Rough figures, taken from calculations and perturbed at random

{"compound": "diamond-cubic carbon", "system": "carbon-vacancy-assisted migration of carbon-site tellurium, neutral", "method": "approximate DFT-r2SCAN", "remark": "r2SCAN's barrier changed by -0.51 eV from the smaller supercell to the larger, so it may not be converged in the cell's size", "migration barrier (in all three dimensions) [eV]": 10.34}
{"compound": "diamond-cubic silicon", "system": "Ca_i diffusion, +2 charge state", "method": "approximate DFT-HSE06", "migration barrier (in all three dimensions) [eV]": 1.31}
{"compound": "β-silicon nitride", "system": "Hf_i diffusion, +2 charge state, unpaired electrons: 2", "method": "approximate DFT-r2SCAN", "migration barrier (along [0 0 1]) [eV]": 0.45}
{"compound": "rock-salt magnesium oxide", "system": "magnesium-vacancy-assisted migration of magnesium-site zinc, -2 charge state", "method": "approximate DFT-r2SCAN", "remark": "1 of the search's elastic bands or relaxations gave no result, which could hide a lower path", "migration barrier (in all three dimensions) [eV]": 2.38}
{"compound": "rhombohedral yttrium oxyfluoride", "system": "Zn_i diffusion, +2 charge state", "method": "approximate DFT-r2SCAN", "migration barrier (within the (0 0 1) plane) [eV]": 2.71}
{"compound": "corundum aluminum oxide", "system": "interstitial vanadium diffusion, +2 charge state, unpaired electrons: 3", "method": "approximate DFT-HSE06", "migration barrier (along [0 0 1]) [eV]": 3.4}
{"compound": "zinc-blende cadmium telluride", "system": "Pd_i diffusion, neutral", "method": "approximate DFT-r2SCAN", "migration barrier (in all three dimensions) [eV]": 0.34}
{"compound": "rutile germania", "system": "oxygen-vacancy-assisted migration of oxygen-site chlorine, +3 charge state", "method": "approximate DFT-r2SCAN", "remark": "The guest and the vacancy have formal charges of one sign, so they may repel, and be kept together only by the definition", "migration barrier (in all three dimensions) [eV]": 2.24}